Compound  Symmetry  Case  Functional  Γ_4ph as a percentage of Γ_total for heat-carrying phonons
Fe2Ge3Mn10O23Zn4  C2221  300 K  ML-r²SCAN+U  6.9
YAgBi2S5  Cmc21  at 300 K  ML-r²SCAN+rVV10  18.2
CsAlSe2  Fddd  at 300 K  ML-r²SCAN+rVV10  19.8
Ba3FeRhC3O12  I-42m  at 300 K  ML-r²SCAN+U  16.0
Mg3Cu2O4Br2  I4/mmm  at 300 K  ML-r²SCAN+rVV10  9.5
cesium nickel tungsten oxide Cs2Ni2W3O12  C2/m  300 K  ML-r²SCAN+U  18.1
NaZnPO4  Cmcm  at 300 K  ML-r²SCAN  19.4
BiCs6In15K2Mg4  Pm  300 K  ML-r²SCAN+rVV10  12.1
lanthanum yttrium oxide LaYO3  P-421c  300 K  ML-r²SCAN  8.0
neodymium bismuth sulfide NdBiS3  P21/m  300 K  ML-r²SCAN+rVV10  6.1
CrGeO6Sn  P42nm  300 K  ML-r²SCAN+U  2.74
calcium magnesium tin sulfide CaMgSn2S7  P-1  300 K  ML-r²SCAN+rVV10  10.8
Ca5ClCo3O12  P63  300 K  ML-r²SCAN+U  14.7
copper magnesium oxide Cu2MgO4  Pbcm  300 K  ML-r²SCAN  9.1
Gd2O15Si2Zr4  C2/c  300 K  ML-r²SCAN  11.9
LaPS3  P31m  300 K  ML-r²SCAN+rVV10  11.1
copper magnesium zirconium oxide Cu2MgZrO4  P2/m  300 K  ML-r²SCAN  21.1
lithium scandium hafnium nitride Li2ScHfN3  P2/m  300 K  ML-r²SCAN  5.80
Cs3AlS3  P213  at 300 K  ML-r²SCAN+rVV10  15.2
barium aluminum oxide BaAl2O4  Fd-3m  300 K  ML-r²SCAN  9.3
CoFTe  P2/m  300 K  ML-r²SCAN  7.7
SrCaBr2Cl2  P1  at 300 K  ML-r²SCAN+rVV10  14.2
cobalt oxide CoO2  Ia-3  300 K  ML-r²SCAN+U  2.86
BaGe2P2  P42mc  300 K  ML-r²SCAN  7.4